Estimates, from a fitted model

Columns: ML-estimated elastic constant C11 [GPa]; ML-estimated enthalpy of formation [eV/atom]
F2 (P63/mmc), 6.7 -0.22
Mg0.99Fe0.01O2H2, 160 -1.9
PbMg0.56Nb0.44O3, 180 -2.2
GeTi3, 210 -0.48
BBr9Fe2, 18 -0.68
I3NiRb, 28 -0.9
C10Co9EuGe3, 300 0.05
ordered Cs1.5Na0.5CrO4 (P-3m1), 53 -2.1
DyOs4Sn6, 230 -0.19
Zn0.97Mg0.03F2, 130 -2.7
Rh0.47Pb2.53, 66 -0.08
BrLiO3, 67 -0.74
AgBiBr14Cs6Cu2, 26 -1.3
Ba2Sb2Se5, 68 -1.2
CrAlO3, 440 -2.9
F2V3, 190 -1.6
Fe0.2829Cd0.6601O, 210 -1.4
Er2CuO4, 310 -3.0
Eu3Pt4, 150 -1.0
ordered Rb0.5K0.5Br, 34 -2.0
Ni0.2Ti0.8B1.97, 586 -0.9
Cr3OsAl2C, 340 -0.25
ordered Li1.5Na0.5MoO4, 90 -2.2
IrPd4Ta6, 330 -0.38